Estimates, from a fitted model

ML-estimated thermal conductivity [W/(m K)]
CrAs2 6.4
RbAg3Rh0.8Ru1.2O6 1.3
Cd0.66Mn0.34Te 1.6
BaGa2SnO6 3.2
Fe3TlS3 (P63/m, hexagonal) 1.5
Nb2Sn2O9 5.4
VCuO2 (P-3m1, trigonal) 5.0
Ga2PtS4 5.8
Ta5Mo2 (R-3m) 44
MgGe0.05Si0.95N2Yb0.02O0.03 16
Li6PbO5 3.7
LiIn0.3B0.7O2 3.5
SrMgGeO4 2.7
In2SiTe 3.8
Te3I2O14 3.3
YbSb2S 9